Neural-network predictions for materials that may not exist

[ML-r2SCAN+rVV10] cubic Si (111) with a tetragonal HgCdTe2 (100) [zincblende (110)] overlayer, lattice match 3 (remark: this method failed a lab check): work of separation = 1.6 J/m²
[ML-r2SCAN] a-Hf0.76Al0.13La0.11OxNy (N/(N+O) = 0.13) (remark: a learned potential made the glass): static dielectric constant = 20
[ML-HSE06 + spin-orbit coupling] In0.0625Al0.125Ga0.8125As/InAs0.6875P0.3125 interface on a (110) GaAs substrate (remark: this method failed a lab check): hole barrier from the first layer into the second = -0.3 eV
[ML-r2SCAN] Mg2Se5TeZn4 (space group C2/m) (remark: without LO-TO splitting): highest zone-center phonon frequency = 297 cm-1
[ML-r2SCAN+rVV10 with HSE06 band edges] 1L SnO/NiTe2 interface (remark: this method failed a lab check): electron barrier = 2.1 eV
[ML-r2SCAN] Ca5O24Sn3Zr8 (space group Pmc21): mean lattice thermal conductivity with one isotope of each element at 300 K by the Boltzmann equation in r2SCAN = 1.7 W/(m K)
[ML-HSE06 + spin-orbit coupling] In0.125Al0.8125Ga0.0625As/In0.3125Al0.5625Ga0.125As0.3125P0.6875 interface on a (001) AlP substrate (remark: this method failed a lab check): electron barrier from the first layer into the second = 0.0 eV
[ML-r2SCAN+rVV10] As2Ge3Se3 (space group P-421m), at 300 K: isotopically pure lattice thermal conductivity = 6 W/(m K)